Rough figures, taken from calculations and perturbed at random

## 3C-SiC, B in place of one C atom next to a missing Si atom
approximate HSE06 results
remark: B_C–v_Si(0) can rearrange into a lower defect; v_Si can rearrange into a lower defect
binding energy (positive if they attract) (between neutral defects): 2.41 eV